Formula  Space group  Case  Functional  Remark  Result
Zn2Y2O5  Pc  -  ML-r2SCAN  -  predicted band gap 2.36 eV
Al2RhMg3Y3  P-62m  -  ML-r2SCAN  -  rigidity modulus 33.5 GPa
amorphous Sb oxynitride with 17% N  -  -  an ML model of a learned potential  -  mass density 4.98 g cm⁻³
GaLu3O6  R-3  -  ML-r2SCAN  -  mh* 3.5 mₑ
non-crystalline Si0.8Ti0.14Na0.06O1.91  -  -  ML-r2SCAN+rVV10  a learned potential made the glass  energy of formation -3.00 eV/atom
largely disordered Pb3Ni on a-ZrO2  -  -  ML-r2SCAN  a learned potential made the glass; this method failed a lab check  effective work function 4.09 eV
amorphous SiO2–HfO2 dielectric stack incorporating a layer of Eu–Ac–O with cation fractions of 75% Eu and 25% Ac  -  -  ML-r2SCAN  a learned potential made the glass; this method failed a lab check; the HfO2 is largely crystalline  ΔVth -0.477 V
(100) TeGeO5 surface  C2/c  from the bulk band edges  ML-r2SCAN  -  VBM depth below vacuum 8.90 eV
C16H26Cl2N2O16  P-1  -  ML-r2SCAN+rVV10  -  mh* 11.3 mₑ
MgBr2 (0001)/Tb (10-10)  -  -  ML-r2SCAN+rVV10  this method failed a lab check  work of interfacial separation 0.42 J/m^2
In0.625Al0.0625Ga0.3125As/In0.4375Ga0.5625As0.8125P0.1875 heterostructure, strained to In0.875Ga0.125As (001)  -  -  ML-HSE06 + spin-orbit coupling  this method failed a lab check  conduction band offset Ec(In0.4375Ga0.5625As0.8125P0.1875) − Ec(In0.625Al0.0625Ga0.3125As) 0.09 eV
Ni10ScY3As7  Fm-3m  -  ML-r2SCAN  -  predicted band gap 0.00 eV
Hf3Tb4SiO14  P-1  -  ML-r2SCAN  4f levels left out  predicted band gap 4.95 eV
YTmO3  Pnma  -  ML-r2SCAN  4f levels left out  predicted band gap 5.17 eV
film of Os (0001) on AlF3 (11−20)  -  -  ML-r2SCAN+rVV10 with HSE06 band edges  -  electron Schottky barrier 2.42 eV
amorphous In54Hf18Sn18Ge10 oxide  -  -  ML-r2SCAN+rVV10  a learned potential made the glass  energy of formation -2.15 eV/atom